A fitted model's guesses for materials that may not exist:

formula  space group  theory  energy of formation [eV per atom]
InCu2O4  Fd-3m  ML-r2SCAN  -1.02